Estimates from a network trained on simulations for known or invented materials (not simulated directly):

crystal & space group & system & method & remark & trap level E$_{t}$ − E$_{v}$ (+/0) [eV] \\
\hline
magnesium zinc selenide MgZnSe$_{2}$ & I-42d & Ni substituting for Mg ($\mathrm{Ni_{Mg}}$) & ML-DD-RSH-CAM & further charges may be stable & 0.85 \\
silver zinc aluminum oxide AgZn$_{2}$AlO$_{4}$ & I-42m & Sr substituting for Ag ($\mathrm{Sr_{Ag}}$) & ML-HSE06 & further charges may be stable & 2.10 \\